Surrogate-model predictions

A nearest-neighbor pair of a Sn_Cd substitution and Mo at a Cd site in zinc-blende CdTe (F-43m) was studied in ML-predicted HSE06, where its binding energy of the pair in charge state 0 equals 0.2 eV.
Within surrogate r2SCAN, vacancy-mediated manganese diffusion in Al2O3 (C2/m) (θ-phase, on Al's site, paired with a vacancy of Al, charge -4) is found to have a rate-limiting migration barrier of 2.44 eV.
Al on Zn's site next to Ta on Zn's site in crystalline InGaZnO4, with Ga and Zn ordered in rows was studied in estimated HSE06, where its energy gain upon Al_Zn(+1) + Ta_Zn(+2) → Al_Zn–Ta_Zn(+3) equals -0.56 eV.
Sn migration by the interstitial mechanism in ZnSe (F-43m) (zinc-blende, charge +4) was studied in ML-r2SCAN, where its migration barrier equals 1.53 eV.
The Cr_i defect directly beside a single Sr atom replacing Hf in HfZrO4 (Pc) (an ordered alloy) was studied in estimated HSE06, where its complex binding energy for total charge -2 equals 0.38 eV.
Within ML-estimated HSE06, the nearest-neighbour configuration of Si substituting for Hf and the Cu_Hf substitutional defect in monoclinic HfO2 (P21/c) is found to have a neutral binding energy of 1.08 eV.
Within ML-HSE06, a complex of carbon in place of one oxygen atom and a vacant indium site in bixbyite In2O3 is found to have a binding energy (positive if they attract) (Fermi level at mid-gap) of 5.46 eV.
F at an O site paired with Re on the Zn site in wurtzite ZnO was studied in ML-estimated HSE06, where its binding energy, neutral complex from neutral partners equals -0.49 eV.
Zn atom at an interstitial site in charge state +2 in Cu2O (cuprite) was studied in surrogate HSE06, where its migration barrier equals 0.33 eV.
A nearest-neighbor pair of substitutional scandium on the lanthanum sublattice and rhenium replacing a lanthanum atom in rhombohedral perovskite LaAlO3 was studied in ML-estimated HSE06 (remark: shallow levels aren't counted), where its ε(+2/+1) referenced to the valence band edge equals 2.57 eV.
A nearest-neighbor pair of interstitial nitrogen and scandium substituting for zirconium in monoclinic ZrO2 (P21/c) was studied in ML-predicted HSE06 (remark: shallow levels aren't counted), where its transition level above valence band (-2/-3) equals 3.8 eV.
Within ML-estimated HSE06, the In_Si-Zn_Si complex in diamond cubic Si is found to have a binding energy (positive if they attract) (In_Si(0) + Zn_Si(0) → In_Si–Zn_Si(0)) of 1.47 eV.
Within ML-predicted r2SCAN, the interstitial W atom with charge +2 in YOF (R-3m) (rhombohedral) is found to have a migration enthalpy of 1.95 eV.
Within ML-estimated HSE06, the N_i defect in the first coordination shell of one Li atom in place of a host W atom in bulk 2H-WS2 is found to have a Fermi-level-dependent binding energy at the conduction band's bottom of 0.67 eV.
The nearest-neighbour configuration of substitutional F on the N site and the C interstitial in α-GaN was studied in estimated HSE06 (remark: shallow levels aren't counted), where its +1/0 level relative to the VBM equals 2.36 eV.
Within surrogate HSE06, the first-neighbour pair formed by Nb on the Ga sublattice and Ti on the Ga sublattice in monoclinic Ga2O3 (remark: shallow levels aren't counted) is found to have a ε(+2/+1) above the valence band maximum of 3.09 eV.